Formula  Symmetry  Case  Theory  Result
(1 0 0) AgTiSbO6 surface  No. 102  -  ML-r2SCAN  γ_surf 1.05 J/m2
PtSi on GaSb(110)  -  -  ML-r2SCAN  interface energy 0.47 J/m2
Sb  No. 166  single barium impurity atom  ML-r2SCAN+rVV10  enthalpy of solution from the pure element -1.12 eV
Ba2GaTiS5  No. 36  -  ML-r2SCAN+rVV10  shear modulus G 27.6 GPa